Estimated by a model fitted to DFT

When the diiridium phosphide (100) [Fm-3m]/rhodium monotelluride (10-11) [P6_3/mmc] interface is calculated with ML-r2SCAN+rVV10, the work of separation W_sep is 3.24 J/m².
We ran ML-r2SCAN+rVV10 on the PtIn2(111) [Fm-3m]/platinum(111) [Fm-3m] interface and found that its work of separation W_sep is 2.76 J/m².
We ran ML-r2SCAN+rVV10 on Im-3m Ta(100) on I-42d MgSiAs2(001) (remark: this method failed a lab check: work of separation) and found that its work of separation W_sep is 3.26 J/m².
When the zinc aluminate (110) [Fd-3m]/copper(I) bromide (110) [F-43m] interface is calculated with ML-r2SCAN+rVV10, the work of separation W_sep is 0.81 J/m².